Calculated results with some random noise added

| compound | space group | system | functional | remark | result |
|---|---|---|---|---|---|
| α-quartz germanium dioxide | - | (N_O–H_i) defect complex | approximate HSE06 | - | binding energy of the complex for N_O× + H_i• ⇌ (N_O–H_i)• (positive = bound) 1.02 eV |
| bixbyite In2O3 | Ia-3 | Sn on In's site next to a vacancy of O | approximate HSE06 | - | binding energy of the complex for Sn_In• + V_O•• ⇌ (Sn_In–V_O)••• (positive = bound) -0.74 eV |
| cubic diamond (carbon) | - | (As_C–As_C) defect complex | approximate HSE06 | As_C–As_C(0) has rearranged away from the named sites; the host may rearrange around As_C–As_C(0); As_C–As_C(0) may not be converged; As_C–As_C(-1) has rearranged away from the named sites; the host may rearrange around As_C–As_C(-1); As_C–As_C(-1) may not be converged | charge-state transition level (0/−) referenced to the VBM 4.23 eV |
| zinc blende boron nitride | - | (Mg_B–Mg_B) defect complex | approximate HSE06 | - | charge-state transition level (−/2−) referenced to the VBM 1.84 eV |
| 4H-silicon carbide | - | (F_i–F_i) defect complex | approximate HSE06 | the host may rearrange around F_i–F_i(+2) | binding energy of the complex for F_i• + F_i• ⇌ (F_i–F_i)•• (positive = bound) 1.99 eV |
| c-boron arsenide | - | (As_B–V_B) defect complex | approximate HSE06 | - | charge-state transition level (+/0) referenced to the VBM 0.13 eV |
| wurtzite aluminum nitride | #186 | (Ca_Al–Ca_Al) defect complex | approximate HSE06 | - | binding energy of the complex for Ca_Al′ + Ca_Al× ⇌ (Ca_Al–Ca_Al)′ (positive = bound) -0.13 eV |
| sapphire (alumina) | - | (Ca_Al–Ti_Al) defect complex | approximate HSE06 | - | binding energy of the complex for Ca_Al× + Ti_Al• ⇌ (Ca_Al–Ti_Al)• (positive = bound) 0.77 eV |
| rutile tin dioxide | - | (Sb_Sn–V_Sn) defect complex | approximate HSE06 | Sb_Sn–v_Sn(+1) can rearrange into a lower defect; the host may rearrange around Sb_Sn–v_Sn(+1); Sb_Sn–v_Sn can rearrange into a lower defect; v_Sn(0) can rearrange into a lower defect; the host may rearrange around v_Sn(0); v_Sn can rearrange into a lower defect | binding energy of the complex for Sb_Sn• + V_Sn× ⇌ (Sb_Sn–V_Sn)• (positive = bound) 0.26 eV |
| wurtzite GaN | P63mc | In on Ga's site next to interstitial Ga | approximate HSE06 | the host may rearrange around In_Ga–Ga_i(-1) | charge-state transition level (+/−) referenced to the VBM 3.06 eV |
| monoclinic ZrO2 (zirconia) | #14 | vacancy-mediated Ta diffusion on the Zr sublattice, monoclinic, 3- charge state | approximate HSE06 | - | Em along [0 0 1] 3.12 eV |
| silicon-I | - | (Ga_Si–Sb_Si) defect complex | approximate HSE06 | - | binding energy of the complex for Ga_Si′ + Sb_Si• ⇌ (Ga_Si–Sb_Si)× (positive = bound) 0.4 eV |
| ferroelectric orthorhombic hafnium oxide | - | (Mg_Hf–Zr_Hf) defect complex | approximate HSE06 | - | binding energy of the complex for Fermi level in the middle of the gap (positive = bound) 0.24 eV |
| wurtzite ZnO | P63mc | vacancy of Zn next to a vacancy of Zn | approximate HSE06 | the host may rearrange around v_Zn–v_Zn(0) | binding energy of the complex for V_Zn× + V_Zn× ⇌ (V_Zn–V_Zn)× (positive = bound) 1.17 eV |
| monoclinic HfZrO4 (HZO) | #7 | (Sc_Hf–Sr_Hf) defect complex, an ordered alloy | approximate HSE06 | - | charge-state transition level (0/−) referenced to the VBM 1.19 eV |
| zinc blende gallium arsenide | - | (C_As–V_Ga) defect complex | approximate HSE06 | C_As–v_Ga(0) can rearrange into a lower defect; the host may rearrange around C_As–v_Ga(0); C_As–v_Ga can rearrange into a lower defect | charge-state transition level (0/−) under the CBM 1.36 eV |
| beta-gallium oxide | #12 | (V_O–H_i) defect complex | approximate HSE06 | the atom fills the vacancy; at or just beyond a band edge in HSE06 | charge-state transition level (+/−) referenced to the VBM 3.9 eV |
| α-quartz silica | #154 | Ge_Si | approximate HSE06 | - | charge-state transition level (0/−) referenced to the VBM 6.72 eV |
| hexagonal La2O3 | P-3m1 | Al on La's site next to Si on La's site | approximate HSE06 | - | charge-state transition level (+/−) referenced to the VBM 3.91 eV |
| β-silicon nitride | #176 | (Si_N–V_N) defect complex | approximate HSE06 | - | binding energy of the complex for Si_N• + V_N× ⇌ (Si_N–V_N)• (positive = bound) 1.64 eV |
| CaF2 | Fm-3m | La on Ca's site next to interstitial H | approximate HSE06 | the host may rearrange around La_Ca–H_i(-1); the host may rearrange around La_Ca–H_i(-2) | charge-state transition level (−/2−) referenced to the VBM 9.94 eV |
| anatase titanium dioxide | - | (F_O–V_O) defect complex | approximate HSE06 | - | binding energy of the complex for neutral pair from neutral constituents (positive = bound) -0.42 eV |
| HfSiO4 | I41/amd | B on Si's site next to Ti on Hf's site | approximate HSE06 | - | charge-state transition level (−/2−) referenced to the VBM 4.52 eV |
| cubic Sc2O3 | Ia-3 | Mg on Sc's site next to N on O's site | approximate HSE06 | Mg_Sc–N_O(+4) can rearrange into a lower defect; the host may rearrange around Mg_Sc–N_O(+4) | charge-state transition level (4+/3+) referenced to the VBM 0.17 eV |
| Si2N2O | Cmc21 | B on Si's site next to interstitial H | approximate HSE06 | - | binding energy of the complex for B_Si′ + H_i• ⇌ (B_Si–H_i)× (positive = bound) 1.51 eV |
| tetragonal ZrSiO4 (zirconium silicate) | #141 | (F_O–N_O) defect complex | approximate HSE06 | the host may rearrange around F_O–N_O(-2); the host may rearrange around F_O(-1) | binding energy of the complex for F_O′ + N_O′ ⇌ (F_O–N_O)′′ (positive = bound) -0.24 eV |